Within ML-r2SCAN+rVV10, tetragonal AlGeBi (I4_1md) is found to have a bulk modulus (K) of 52 GPa.
rhombohedral AlCuO3 (R-3c) was studied in ML-HSE06, where its index of refraction equals 2.8.
Within ML-r²SCAN, orthorhombic WCoB2 (Pnma) is found to have a hyperbolic bandwidth of 0.00 eV.
Within ML-r²SCAN, tetragonal SrY2SnO6 (P-4) is found to have a slope of Eg versus pressure of 48 meV/GPa.
Within ML-r²SCAN, trigonal Li2Ca3Er2Te4SeO22 (P-3m1) is found to have an electron effective mass in the ab plane of 0.6 m_0.
SrCa4Be3O8 (I-4m2) was studied in ML-r2SCANh, of the electrons alone, at long wavelengths, where its double refraction equals 0.01.
C3H10I3NO3Sn (C2) was studied in ML-r2SCAN+rVV10, where its κph,min equals 0.49 W/m·K.
Within ML-r²SCAN, orthorhombic YAlO2Te (Cmc2_1) is found to have a hydrostatic piezoelectric strain coefficient (magnitude) of 0.9 pC/N.